Estimated by a model fitted to DFT

Compound; Symmetry; Case; Functional; Result
beta-Ga2O3; #12; Li-Cu pair (Li_i–Cu_i); surrogate HSE06; pair binding energy (neutral pair from neutral constituents, isolated defects minus complex) 0.93 eV
monoclinic ZrO2; -; N-H pair (N_i–H_i); estimated HSE06; pair binding energy ((H_i-N_i)^- from H_i^+ + N_i^2-, isolated defects minus complex) 1.16 eV
CuAu-I ordered InGaAs2; #115; vacancy-F pair (Va_Ga–F_As), ordered alloy structure; surrogate HSE06; pair binding energy (neutral pair from neutral constituents, isolated defects minus complex) 3.09 eV
MgO; -; N-As pair (N_O–As_Mg); ML-predicted HSE06; pair binding energy ((As_Mg-N_O)^+ from As_Mg^2+ + N_O^-, isolated defects minus complex) 2.56 eV
bixbyite In2O3; -; Li-C pair (Li_i–C_In); ML-predicted HSE06; pair binding energy (Fermi level at the host's own trapped hole's level, isolated defects minus complex) 0.23 eV
alpha-Al2O3; R-3c; B on Al's site next to interstitial Co; surrogate HSE06; pair binding energy ((B_Al-Co_i)^- from B_Al^0 + Co_i^-, isolated defects minus complex) 2.46 eV
rhombohedral LaAlO3; #167; Sr-Ba pair (Sr_La–Ba_Al); estimated HSE06; pair binding energy (neutral pair from neutral constituents, isolated defects minus complex) 1.31 eV
alpha-quartz SiO2; #154; H-C pair (H_i–C_i); ML-estimated HSE06; pair binding energy ((C_i-H_i)^3+ from C_i^2+ + H_i^+, isolated defects minus complex) -1.65 eV
molybdenite (MoS2); #194; Cl-C pair (Cl_S–C_Mo); ML-predicted HSE06; pair binding energy ((C_Mo-Cl_S)^- from C_Mo^- + Cl_S^0, isolated defects minus complex) 1.46 eV
Si; -; Ni-S pair (Ni_i–S_Si); ML-estimated HSE06; pair binding energy (neutral pair from neutral constituents, isolated defects minus complex) 0.43 eV
3C-SiC; F-43m; Ge on Si's site next to Ge on Si's site; ML-estimated HSE06; pair binding energy ((Ge_Si-Ge_Si)^0 from Ge_Si^0 + Ge_Si^0, isolated defects minus complex) -0.06 eV
baddeleyite-type HfO2; -; C-As pair (C_O–As_Hf); ML-estimated HSE06; pair binding energy (Fermi energy at the conduction band edge, isolated defects minus complex) -0.66 eV